A dilute Si solute in In (space group I4/mmm) was studied in ML-r2SCAN, where its solution enthalpy referenced to the pure solute element equals 1.2 eV.
Within ML-r2SCAN, a dilute Zr solute in lanthanum (space group P6₃/mmc) is found to have a solution enthalpy referenced to the pure solute element of 0.6 eV.
A dilute Co solute in bcc germanium was studied in ML-r2SCAN, where its solution enthalpy referenced to the pure solute element equals 0.8 eV.
Within ML-r2SCAN, a dilute Ga solute in zirconium (space group P6₃/mmc) is found to have a solution enthalpy referenced to the pure solute element of -0.9 eV.